Estimated by a model fitted to DFT

LiTl (110) (Pm-3m) grown on Na3P (0001) (P63/mmc); ML-predicted r²SCAN+rVV10 (remark: this method failed a lab check: work of separation); work of separation per unit area: 0.58 J m⁻²
Ba2Nb5O9 (001) (P4/mmm) grown on Be (0001) (P63/mmc); ML-predicted r²SCAN+rVV10; work of separation per unit area: 1.55 J m⁻²
VH2 (110) (Fm-3m) grown on In (001) (I4/mmm); ML-predicted r²SCAN+rVV10; work of separation per unit area: 1.48 J m⁻²
LaSn3 (111) (Pm-3m) grown on K3P (10-10) (P63/mmc); ML-predicted r²SCAN+rVV10 (remark: this method failed a lab check: work of separation); work of separation per unit area: 0.6 J m⁻²